Machine-learning estimates, not calculations

Q: What does ML-estimated r2SCAN+rVV10 give for RuO2(100) on a Mo(111) substrate?
A: The W_sep is 4.06 J m-2.

Task: estimate the ML-estimated r2SCAN+rVV10 result for CoSi2(110) on a LaCd(100) substrate.
Answer: W_sep 3.12 J m-2

Q: What does ML-estimated r2SCAN+rVV10 give for ZnF2(101) on an YScO3(110) substrate?
A: The W_sep is 1.96 J m-2.

Q: What does ML-estimated r2SCAN+rVV10 give for TiSi(001) on a BaNb2O6(010) substrate (remark: this method failed a lab check: work of separation)?
A: The W_sep is 1.11 J m-2.

Q: What does ML-estimated r2SCAN+rVV10 give for NbIr3(100) on a ScSi(001) substrate?
A: The W_sep is 4.85 J m-2.

Q: What does ML-estimated r2SCAN+rVV10 give for PtCoO2(0001) on a Ti5Si3(0001) substrate?
A: The W_sep is 6.57 J m-2.

Q: What does ML-estimated r2SCAN+rVV10 give for BaZnOS(001) on a Bi2Te3(0001) substrate?
A: The W_sep is 0.29 J m-2.

Q: What does ML-estimated r2SCAN+rVV10 give for PtIn2(111) on a Pt(111) substrate?
A: The W_sep is 2.76 J m-2.

Task: estimate the ML-estimated r2SCAN+rVV10 result for Fd-3m LaRh2(110) on P63mc CdSe(11-20) (remark: this method failed a lab check: work of separation).
Answer: W_sep 1.74 J m-2

Task: estimate the ML-estimated r2SCAN+rVV10 result for Pt2Si(101) on a RuAl2(001) substrate (remark: this method failed a lab check: work of separation).
Answer: W_sep 3.14 J m-2

Q: What does ML-estimated r2SCAN+rVV10 give for tetragonal MoO2(001) on a TiSi(110) substrate?
A: The W_sep is 2.28 J m-2.

Task: estimate the ML-estimated r2SCAN+rVV10 result for Bi(0001) on a V3S(110) substrate.
Answer: W_sep 1.17 J m-2

Task: estimate the ML-estimated r2SCAN+rVV10 result for P213 RuSi(110) on F-43m ZnS(110).
Answer: W_sep 1.22 J m-2

Q: What does ML-estimated r2SCAN+rVV10 give for Pnma MoO3(100) on F-43m CuCl(110)?
A: The W_sep is 0.48 J m-2.

Task: estimate the ML-estimated r2SCAN+rVV10 result for NiAl(110) on a V(110) substrate.
Answer: W_sep 4.14 J m-2

Task: estimate the ML-estimated r2SCAN+rVV10 result for tetragonal GeO2(101) on a hexagonal BN(0001) substrate.
Answer: W_sep 0.38 J m-2

Q: What does ML-estimated r2SCAN+rVV10 give for P4/nmm ZrS(001) on Pm-3n V3Si(100)?
A: The W_sep is 2.22 J m-2.

Task: estimate the ML-estimated r2SCAN+rVV10 result for F-43m ScPtSb(100) on P4/nmm Bi2OS2(001).
Answer: W_sep 0.87 J m-2

Task: estimate the ML-estimated r2SCAN+rVV10 result for ZrW2(111) on a GaF3(01-12) substrate (remark: this method failed a lab check: work of separation).
Answer: W_sep 2.42 J m-2

Task: estimate the ML-estimated r2SCAN+rVV10 result for NbRh3(100) on a Cr2AlC(0001) substrate.
Answer: W_sep 5.62 J m-2

Task: estimate the ML-estimated r2SCAN+rVV10 result for Fm-3m Li2Se(110) on Fm-3m Cs2PtCl6(110).
Answer: W_sep 0.24 J m-2

Task: estimate the ML-estimated r2SCAN+rVV10 result for Cmcm TaB(010) on Fd-3m SrPd2(111).
Answer: W_sep 2.68 J m-2

Task: estimate the ML-estimated r2SCAN+rVV10 result for ScPt(110) on a ThN(110) substrate.
Answer: W_sep 2.29 J m-2

Q: What does ML-estimated r2SCAN+rVV10 give for Mo2C(101) on an Ag(110) substrate?
A: The W_sep is 2.57 J m-2.